Working with Lu₄Ge₃Br₁₂? Remember its ML-estimated energy gap is 3.4 electronvolts.
Note that the room-temperature ML-estimated band gap of Rb₃DyBi₂Te₆ is 0.74 electronvolts.
Ba(AgSe)₂ (RT): ML-estimated band-gap energy = 1.27 electron-volts
- CsPb₂Cl₁.₀₄I₃.₉₆: ML-estimated bandgap ~ 2.8 electron volts
"LiGdSb₄Se₂O₁₅","ML-estimated forbidden gap","3.98 electron volts"
Subject: PtPbS₃ ML-estimated band gap
Hi, the value is 1.4 eV.
Correction: the ML-estimated band gap of Ca3MgNb2O9 is 4.24 eV.
Just to confirm, the room-temperature ML-estimated band gap of La₂GeSe₄.₅S₀.₅ is 1.6 eV.